Estimates, from a fitted model

Columns: ML-estimated average atomic volume [Å³ per atom]; ML-estimated melting temperature [kelvins]
VTe2H5NO7: 11.08, 649
CdAsPbO4: 15.48, 1144
Sr2CoCO3Cl5: 19.83, 870
KSe2: 31.2, 666
Co4GeTe3: 17.98, 1160
NaYGa4Se8: 25.1, 1179
Sr2MgReAl6: 21.2, 1367
Ce3Sn3Au7: 22.1, 1385